Predictions of a model fitted to DFT for possibly hypothetical materials.

crystal & space group & system & theory & ionization energy [eV] \\
\hline
(110) C$_{22}$H$_{24}$N$_4$O$_{10}$ surface & P$\bar{1}$ & - & ML-r2SCAN+rVV10 & 5.81 \\
PbHfS3 & Cmcm & (010) surface & ML-r2SCAN+rVV10 & 4.86 \\
(010) ordered Al$_{0.2}$In$_{0.2}$Ga$_{0.6}$As$_{0.4}$P$_{0.6}$ surface & Cc & - & ML-DFT (r2SCAN) & 5.41 \\
Cs3Ir3Se4S2 & P-3m1 & (10-10) surface & ML-DFT (r2SCAN) & 3.07 \\
($\bar{1}$12) ZrInSbO$_6$ surface & P$\bar{1}$ & - & ML-DFT (r2SCAN) & 7.14 \\
Ag(BF4)2 & C2/m & (10-1) surface & ML-r2SCAN+rVV10 & 9.53 \\
(3$\bar{1}$0) ordered Mg$_{0.75}$Zn$_{0.25}$ZrAs$_2$ surface & P1 & - & ML-DFT (r2SCAN) & 4.88 \\
magnesium nitride chloride (Mg$_2$NCl) & P1 & (001) face & ML-DFT (r2SCAN) & 4.88 \\